Machine-learning estimates, not calculations

| Compound | Method | Remark | Interfacial work of separation [J/m²] |
|---|---|---|---|
| cubic Cs2PtCl6(110) on a 4H-CdBr2(0001) substrate | ML-predicted r2SCAN+rVV10 | - | 0.14 |
| face-centered cubic Pd(110) on an orthorhombic TiSi(001) substrate | ML-predicted r2SCAN+rVV10 | - | 3.96 |
| C2/m MnPS3(001) on I-42m Zr3GeO8(001) | ML-predicted r2SCAN+rVV10 | - | 0.3 |
| tetragonal Nb4O5(201) on a hexagonal ZnO(0001)A substrate | ML-predicted r2SCAN+rVV10 | this method failed a lab check: work of separation | 2.73 |
| β-Li3Sb(110) on an orthorhombic perovskite BaTiO3(010) substrate | ML-predicted r2SCAN+rVV10 | - | 1.03 |
| hexagonal Tc(10-10) on an orthorhombic CdP2(100) substrate | ML-predicted r2SCAN+rVV10 | this method failed a lab check: work of separation | 2.15 |
| cubic Fe(110) on an orthorhombic LaOS(111) substrate | ML-predicted r2SCAN+rVV10 | this method failed a lab check: work of separation | 1.24 |
| cubic MgAl2O4(110) on a rhombohedral NaHoS2(10-14) substrate | ML-predicted r2SCAN+rVV10 | - | 1.01 |
| rhombohedral LaAlO3(01-12) on a tetragonal ZnGa2S4(100) substrate | ML-predicted r2SCAN+rVV10 | - | 0.55 |
| tetragonal Sn(100) on an orthorhombic Bi2O2S(011) substrate | ML-predicted r2SCAN+rVV10 | this method failed a lab check: work of separation | 0.56 |
| cubic perovskite SrMnO3(110) on a cubic CdF2(110) substrate | ML-predicted r2SCAN+rVV10 | - | 1.41 |
| orthorhombic SrZnO2(001) on a monoclinic Ag2SiS3(10-1) substrate | ML-predicted r2SCAN+rVV10 | - | 0.96 |
| cubic ScPt(110) on an orthorhombic Nb2C(100) substrate | ML-predicted r2SCAN+rVV10 | - | 2.76 |
| zircon-type HfSiO4(110) on a tetragonal PbClF(001) substrate | ML-predicted r2SCAN+rVV10 | - | 0.31 |
| Pm-3m MgPd(111) on I41/a CaWO4(112) | ML-predicted r2SCAN+rVV10 | this method failed a lab check: work of separation | 0.9 |
| orthorhombic ScGe2(010) on a hexagonal Ti2AlC(0001) substrate | ML-predicted r2SCAN+rVV10 | - | 4.77 |